alpha-hafnium nitride bromide was studied in ML-r2SCAN+rVV10 and r2SCAN, where its effective mass of the hole polaron equals 0.92 m₀.
YOS in #64 was studied in ML-r2SCAN, where its effective mass of the hole polaron equals 1.04 m₀.
BaSrSeTe in I41/a was studied in ML-r2SCAN+rVV10 and r2SCAN, where its effective mass of the hole polaron equals 1.03 m₀.
Within ML-r2SCAN+rVV10 and r2SCAN, LiLuS2 in #111 is found to have an effective mass of the hole polaron of 1.52 m₀.
Cu6TaCrTe8 in #115 was studied in ML-r2SCAN, where its effective mass of the hole polaron equals 0.60 m₀.
CsNiP in #216 was studied in ML-r2SCAN, where its effective mass of the hole polaron equals 1.92 m₀.
V4SeSN4 in #67 was studied in ML-r2SCAN, where its effective mass of the hole polaron equals 1.80 m₀.
scandium(III) sulfide (Sc2S3) in #169 was studied in ML-r2SCAN+rVV10 and r2SCAN, where its effective mass of the hole polaron equals 1.05 m₀.